Estimates for ideal, clean interfaces

Th₂N₂Te(101) covered by CaAgP(101̄0)
functional: estimated r²SCAN+rVV10
work of separation: 1.59 J/m²

Mg(0001) on TiO2(101) (rutile structure)
functional: estimated r²SCAN+rVV10
remark: this method failed a lab check: a work of adhesion's change between two substrates
work of separation: 1.3 J/m²

cubic CdSe(100) covered by Ba₂ZnN₂(001)
functional: estimated r²SCAN+rVV10
work of separation: 1.24 J/m²

Cu(001) bonded to orthorhombic perovskite-type SrHfO₃(001)
functional: estimated r²SCAN+rVV10
remark: this method failed a lab check: a work of adhesion's change between two substrates
work of separation: 1.25 J/m²

Pm-3m TiRe(110) on Immm Ti3B4(001)
functional: estimated r²SCAN+rVV10
work of separation: 3.98 J/m²

Im-3m Mo(111) on Pm-3m VTc(111)
functional: estimated r²SCAN+rVV10
work of separation: 7.43 J/m²

Im-3m W(110) on Fm-3m LiCl(100)
functional: estimated r²SCAN+rVV10
remark: this method failed a lab check: work of separation
work of separation: 0.35 J/m²

Au₂O₃(110) covered by PtGe₂(110)
functional: estimated r²SCAN+rVV10
remark: this method failed a lab check: work of separation
work of separation: 3.85 J/m²

K(110) bonded to rock salt-type NbN(110)
functional: estimated r²SCAN+rVV10
remark: this method has passed no lab check, and failed one on pairs that react
work of separation: 1.21 J/m²

CoSi(110) covered by HfB₂(101̄1)
functional: estimated r²SCAN+rVV10
work of separation: 3.21 J/m²

hexagonal MoTe₂(0001) covered by PdCoO₂(0001)
functional: estimated r²SCAN+rVV10
remark: this method failed a lab check: work of separation
work of separation: 2.27 J/m²

Ce(001) bonded to rock salt-type TaC(001)
functional: estimated r²SCAN+rVV10
remark: this method has passed no lab check, and failed one on pairs that react
work of separation: 2.43 J/m²